Estimates, from a fitted model

# ML-estimated bandgap [eV]; ML-estimated high-frequency dielectric constant
Ba₄Ti₂.₀₂Pt₀.₉₈O₁₀ = 2.38, 4.43
K₀.₁₅Na₁.₈₅Te = 2.48, 4.10
K2Zn3As4O14 = 4.39, 2.85
Na0.1Li0.9GaTe2 = 2.01, 6.5
Ba4Ge3S9Br2 [P63] = 2.84, 4.42
HgAgPS4 = 2.45, 6.6
MgCd2Ba2Te5 = 1.86, 7.2
Ga₂Te₂.₈₃Se₀.₁₇ = 1.13, 8.8
Ga₀.₉₉La₀.₀₁CoO₃ = 2.03, 5.3
Cs₂Ge₃MgTe₈ = 0.97, 7.1
Mg0.94Mn0.06Cd5O6 = 2.66, 4.79
KZnB14 = 1.69, 7.0
Zn2.06Se0.45S2.55 = 2.61, 6.2
rhombohedral Sr₀.₂₅Ca₀.₇₅HfN₂ [R3̄m] = 1.95, 7.9
Sr4Sb3O8I = 3.17, 3.87
Ca₂Co₀.₀₆Ni₀.₉₄OsO₆ = 0.38, 8.0